# Predictions of a model fitted to DFT for known or invented materials

ML-r2SCAN meta-GGA run on interface between TiFe2Ga and CdS (0001) finished: interface energy = -0.2 J/m²
ML-HSE06 hybrid DFT run on La2YNO2 [P4/mmm, no. 123] finished: predicted band gap = 0.0 eV